Machine-learning estimates, not calculations

formula & space group & system & functional & remark & result \\
\hline
4H-SiC & P63mc & N on C's site next to S on Si's site & surrogate HSE06 & - & E$_b$ for neutral pair from neutral constituents (isolated defects minus complex) 1.55 eV \\
hafnium oxide HfO$_2$ & Pca2$_1$, no. 29 & Mg$_{\mathrm{Hf}}$–Sn$_{\mathrm{Hf}}$ complex & ML-predicted HSE06 & shallow levels aren't counted & charge-state transition level (-2/-4) referenced to the VBM 4.89 eV \\